# Neural-network predictions for known or invented materials

1. a-(Y2O3)0.346(SiO2)0.496(Ta2O5)0.158: ML-r2SCAN (remark: a learned potential made the glass) per-atom formation energy -3.34 eV atom⁻¹
2. amorphous Ta86Sc14 oxynitride with 90% N: ML-r2SCAN (remark: a learned potential made the glass) static k value 26.2
3. LuScNi4Bi2O12 [P21/m]: ML-r2SCAN (remark: without LO-TO splitting) maximum zone-center phonon frequency (no LO-TO splitting) 631 cm⁻¹
4. MgCr3In2Sn2Cl16 [P312, #149]: ML-r2SCAN+U+rVV10 hole eff. mass 3.17 m_0
5. (1 1 -3)-oriented Ba4AlTaO8 surface [P21/c, #14]: ML-r2SCAN surface formation energy 0.82 J m-2
6. Rb3KAu2Bi2 [Pm, #6]: ML-GW (G0W0 from HSE06) estimated bandgap 1.75 eV
7. B3W2SbO12 [P2, #3]: ML-r2SCAN electronic part of the relative permittivity at the r²SCAN level 4.27
8. Pd2Ga contact on indium phosphide (100): ML-r2SCAN interface energy per unit area 0.73 J m-2
9. a-In2O3–GeO2–ZrO2 (62.6 mol% In2O3, 26 mol% GeO2, 11.4 mol% ZrO2): ML-r2SCAN (remark: a learned potential made the glass) static k value 15.6
10. (2 0 1)-oriented scandium antimonide surface [P213, #198]: ML-PBEsol work function Φ 4.16 eV
11. (0001)-oriented Ba2SeS surface [R3m, #160]: ML-r2SCAN+rVV10 ionisation energy 4.95 eV
12. (0 0 1)-oriented CsOH·3H2O surface [P21/c, #14]: ML-r2SCAN+rVV10 ionisation energy 5.89 eV
13. Mn4Fe3Rh [R-3m]: ML-r2SCAN ΔHf -0.06 eV atom⁻¹
14. LaRhAu2 [C2/c]: ML-r2SCAN estimated bandgap 0.00 eV
15. La12Sc6SiPt2 [P63/mmc]: ML-r2SCAN (remark: without LO-TO splitting) maximum zone-center phonon frequency (no LO-TO splitting) 198 cm⁻¹
16. P63/mmc Nb2AlC(0001) on P63/mmc InSe(0001), fit 2: ML-r2SCAN+rVV10 (remark: this method failed a lab check) work of separation 2.13 J m-2